Machine-learning estimates, not calculations

Calculations on the Y-vacancy pair ($\mathrm{Y_{Hf}}$–$\mathrm{V_{Hf}}$) in monoclinic HfO$_2$ (P2$_1$/c, monoclinic) with ML-estimated HSE06 (remark: shallow levels aren't counted) yield a transition level above valence band (-1/-3) of 2.16 eV.
Calculations on the Fe-K pair ($\mathrm{Fe_{Al}}$–$\mathrm{K_{i}}$) in AlN with ML-HSE06 (remark: shallow levels aren't counted) yield a transition level above valence band (0/-1) of 5.54 eV.
With ML-HSE06, we obtain for the Mg-vacancy pair ($\mathrm{Mg_{Zr}}$–$\mathrm{V_{O}}$) in ordered Hf$_{0.5}$Zr$_{0.5}$O$_2$ (Pc, monoclinic) (ordered alloy) (remark: shallow levels aren't counted) a transition level above valence band (+2/0) of 1.04 eV.
With ML-HSE06, we obtain for the Cu-H pair ($\mathrm{Cu_{In}}$–$\mathrm{H_{i}}$) in cubic In$_2$O$_3$ (remark: shallow levels aren't counted) a transition level above valence band (0/-1) of 1.36 eV.
With ML-HSE06, we obtain for the Sc-Be pair ($\mathrm{Sc_{C}}$–$\mathrm{Be_{i}}$) in 4H-SiC (remark: shallow levels aren't counted) a transition level above valence band (+3/+2) of 0.15 eV.
With surrogate HSE06, we obtain for the Sn-H pair ($\mathrm{Sn_{Ca}}$–$\mathrm{H_{i}}$) in cubic CaF$_2$ (remark: shallow levels aren't counted) a transition level above valence band (+1/-1) of 6.39 eV.
With surrogate HSE06, we obtain for the B-Ga pair ($\mathrm{B_{Si}}$–$\mathrm{Ga_{Si}}$) in Si (remark: shallow levels aren't counted) a transition level above valence band (0/-1) of 0.21 eV.
With ML-predicted HSE06, we obtain for the Hf-vacancy pair ($\mathrm{Hf_{Ga}}$–$\mathrm{V_{N}}$) in GaN (remark: shallow levels aren't counted) a transition level above valence band (+1/0) of 2.41 eV.
Calculations on the Ni-Co pair ($\mathrm{Ni_{Mg}}$–$\mathrm{Co_{i}}$) in MgO with estimated HSE06 (remark: shallow levels aren't counted) yield a transition level above valence band (+1/0) of 4.55 eV.
With ML-HSE06, we obtain for Sc on Zr's site next to a vacancy of Zr in monoclinic ZrO2 (P21/c) (remark: shallow levels aren't counted) a transition level above valence band (-2/-3) of 2.16 eV.
Calculations on As on O's site next to Re on Ga's site in beta-Ga2O3 (C2/m) with ML-predicted HSE06 (remark: shallow levels aren't counted) yield a transition level above valence band (+6/+5) of 0.8 eV.
With estimated HSE06, we obtain for a vacancy of O next to interstitial Cl in cubic Sc2O3 (Ia-3) (remark: shallow levels aren't counted) a transition level above valence band (0/-1) of 4.92 eV.
With ML-HSE06, we obtain for the Ca-F pair ($\mathrm{Ca_{Si}}$–$\mathrm{F_{O}}$) in α-quartz SiO$_2$ (remark: shallow levels aren't counted) a transition level above valence band (+1/0) of 1.38 eV.
Calculations on P on W's site next to interstitial Ni in 2H-WSe2 (P63/mmc) with estimated HSE06 (remark: shallow levels aren't counted) yield a transition level above valence band (0/-1) of 1.21 eV.
Calculations on the Be-Zn pair ($\mathrm{Be_{Cu}}$–$\mathrm{Zn_{Cu}}$) in cuprite Cu$_2$O with surrogate HSE06 (remark: shallow levels aren't counted) yield a transition level above valence band (+2/+1) of 1.01 eV.
Calculations on the Na-H pair ($\mathrm{Na_{Al}}$–$\mathrm{H_{i}}$) in alpha-Al$_2$O$_3$ with surrogate HSE06 (remark: shallow levels aren't counted) yield a transition level above valence band (+2/+1) of 0.28 eV.